ML-r²SCAN with HSE06's shift predicts that non-crystalline Al11Te20S69 (at.%) (remark: a learned potential made the glass; this method failed a lab check) has a predicted optical gap E_opt from Tauc extrapolation of 1.10 eV.